Approximate values from a learned model for known or invented materials

Q: What does ML-r2SCAN+rVV10 with HSE06 band edges give for MnO2(100)/BaAgP(10-12)?
A: The valence band offset ΔEv (positive if lower in BaAgP) is -1.59 eV.

Q: What does ML-DFT (r2SCAN) give for Ba4ScTa4In3O20(010) (C2/c, #15)?
A: The ionisation energy is 5.52 eV.

Q: What does ML-DFT (r2SCAN) give for Mg2MnO4 (Cmmm, #65)?
A: The optical dielectric constant is 4.08.

Task: estimate the ML-DFT (r2SCAN) result for Mg2Zr(CN2)N2 (P-3m1, #164).
Answer: optical dielectric constant 5.34

Task: estimate the ML-r2SCAN with HSE06 band edges result for Li on the Cd site (LiCd) in CdAl4O7 (C2/c, #15) (remark: further charges may be stable).
Answer: (0/-) CTL above the VBM 1.44 eV

Q: What does ML-r2SCAN+U give for Cu3GeSi2O9 (P-1, #2) (remark: without LO-TO splitting)?
A: The ω_max(Γ) is 1076 1/cm.

Q: What does ML-DFT (r2SCAN) give for a-SiO2/(Sc,Hg)Ox/a-HfO2 (Sc:Hg = 75:25 in the interlayer) (remark: a learned potential made the glass; this method failed a lab check; the HfO2 is largely crystalline)?
A: The Vt shift is -0.488 V.

Task: estimate the ML-DFT (r2SCAN) result for Be4Zr3O10(001) (Pbca, #61).
Answer: specific surface energy 1.26 J/m²

Task: estimate the ML-r2SCAN+rVV10 result for RbSr8Ag4 (P-3m1).
Answer: shear modulus μ 6.0 GPa

Task: estimate the ML-r2SCAN+rVV10 with HSE06 band edges result for C2/m CuAl(10-1) on R-3m RbLuS2(10-11) (remark: this method failed a lab check).
Answer: n-SBH 0.66 eV

Q: What does ML-DFT (r2SCAN) give for Mg2ZnH4 (Cmcm, #63) (temp. 300 K)?
A: The kL (no isotope scattering) is 5.7 W/mK.

Q: What does ML-hybrid DFT (HSE06) give for ScTa3Ge3H4Se (P1, #1)?
A: The estimated band gap Eg is 0.13 eV.

Q: What does ML-r2SCAN+rVV10 with HSE06 band edges give for a HfSiS(001) contact to Cu2HgSiTe4(001) (remark: this method failed a lab check)?
A: The n-SBH is 0.46 eV.

Q: What does ML-DFT (r2SCAN) give for Y6Ti7Co3N5 (P-1, #2)?
A: The intraband plasma frequency is 1.66 eV.

Q: What does ML-r2SCAN+rVV10 give for Ca3Al2As4 (C2/c, #15)?
A: The κL (avg., isotopically pure, 300 K, r2SCAN-BTE) is 2.18 W/mK.

Task: estimate the ML-r2SCANh result for LiBaAs (Pnma, #62).
Answer: heat of formation -1.20 eV/atom

Q: What does ML-DFT (r2SCAN) give for Hf3Ni20Ga6 (Fm-3m) (remark: without LO-TO splitting)?
A: The ω_max(Γ) is 308 1/cm.

Task: estimate the ML-DFT (r2SCAN) result for ScZn2Ni (I4/mmm, #139).
Answer: bulk modulus B 108 GPa

Task: estimate the ML-DFT (r2SCAN) result for HfRh (Cmmm, #65).
Answer: estimated band gap Eg 0.00 eV

Task: estimate the ML-DFT (r2SCAN) result for MgCo4Si2 (Pnma).
Answer: heat of formation -0.23 eV/atom

Task: estimate the ML-r2SCAN+rVV10 with HSE06 band edges result for a LuMg(111) contact to MoSe2(0001) (remark: this method failed a lab check).
Answer: n-SBH 0.52 eV

Q: What does ML-DFT (r2SCAN) give for the (0001) surface of Y2NbZn2Cu5Ir2 (P63/mmc)?
A: The WF is 3.79 eV.

Q: What does ML-DFT (r2SCAN) give for RbK4AuP2 (P63/mmc)?
A: The κL (avg., isotopically pure, 300 K, r2SCAN-BTE) is 0.84 W/mK.

Q: What does ML-DFT (r2SCAN) give for Y4Mn8NbV3Si4 (P-4)?
A: The estimated band gap Eg is 0.00 eV.

Task: estimate the ML-r2SCAN+rVV10 result for the Ta(110)–Sn-terminated orthorhombic perovskite-type CaSnO3(010) interface (remark: this method failed a lab check).
Answer: reversible work per unit area to separate the interface into two free surfaces 3.95 J/m²

Q: What does ML-DFT (r2SCAN) give for crystalline MgMo in contact with a-Al2O3 (remark: a learned potential made the glass; this method failed a lab check)?
A: The effective work function of the metal on the dielectric is 3.56 eV.

Task: estimate the ML-r2SCAN with HSE06 band edges result for F on the O site (FO) in C14H6N4O7 (P2_1, #4) (remark: further charges may be stable).
Answer: (0/-) CTL above the VBM 2.21 eV

Task: estimate the ML-r2SCAN+rVV10 with HSE06 band edges result for K2PtCl6(110)/Bi2O3(010), fit 2.
Answer: valence band offset ΔEv (positive if lower in Bi2O3) -1.84 eV

Task: estimate the ML-DFT (r2SCAN) result for Ca2MnAu2 (C2/m, #12).
Answer: bulk modulus B 55 GPa

Q: What does ML-r2SCAN+rVV10 give for BaCaCuGa (R3m, #160)?
A: The shear modulus μ is 7.0 GPa.

Task: estimate the ML-r2SCAN+D3 result for amorphous Si33Ga12Se55 (remark: a learned potential made the glass).
Answer: formation energy per atom (ΔEf) -0.35 eV/atom

Q: What does ML-HSE06 with spin–orbit coupling give for the junction between Ga0.9375In0.0625P and Ge0.90625Si0.09375 (substrate: ZnSe(110)) (remark: this method failed a lab check)?
A: The conduction band offset ΔEc (positive if lower in In0.0625Ga0.9375P) is -0.16 eV.